Estimated by a model fitted to DFT

At the estimated r²SCAN+rVV10 level, hexagonal Ru₇B₃(112̄0) with a cubic Fe₄N(110) overlayer shows a work of separation W_sep of 5.23 J m⁻².
According to estimated r²SCAN+rVV10, cubic YNi₂(110) with a monoclinic NbSe₃(001) overlayer has a work of separation W_sep of 2.48 J m⁻².
According to estimated r²SCAN+rVV10, Pnma NiGe(001) on R-3 ZnSnF6(01-12) (remark: this method failed a lab check: work of separation) has a work of separation W_sep of 0.6 J m⁻².
At the estimated r²SCAN+rVV10 level, cubic Ti₃AlC(110) with a hexagonal Dy(101̄0) overlayer shows a work of separation W_sep of 3.17 J m⁻².
At the estimated r²SCAN+rVV10 level, I4/mmm MoSi2(001) on P213 CoSi(100) shows a work of separation W_sep of 3.93 J m⁻².
According to estimated r²SCAN+rVV10, tetragonal PdHg(110) with a hexagonal ThNi₂(101̄0) overlayer has a work of separation W_sep of 2.77 J m⁻².
At the estimated r²SCAN+rVV10 level, orthorhombic Ca₂SnO₄(010) with an orthorhombic ZrPtGe(001) overlayer (remark: this method failed a lab check: work of separation) shows a work of separation W_sep of 1.87 J m⁻².
According to estimated r²SCAN+rVV10, P213 CoSi(100) on Fm-3m PaAs(100) has a work of separation W_sep of 2.46 J m⁻².
According to estimated r²SCAN+rVV10, P63/mmc Tc(10-10) on Ibam Ba2ZnBi2(010) (remark: this method failed a lab check: work of separation) has a work of separation W_sep of 1.58 J m⁻².
At the estimated r²SCAN+rVV10 level, Mo(110) on top of NaTaO₃(010) (remark: this method failed a lab check: a work of adhesion's change between two substrates) shows a work of separation W_sep of 0.91 J m⁻².
At the estimated r²SCAN+rVV10 level, trigonal CaMg₂Sb₂(101̄1) with a trigonal CaMg₂Bi₂(101̄1) overlayer shows a work of separation W_sep of 1.05 J m⁻².
At the estimated r²SCAN+rVV10 level, P213 CoSi(110) on Fm-3m NdSe(100) shows a work of separation W_sep of 1.98 J m⁻².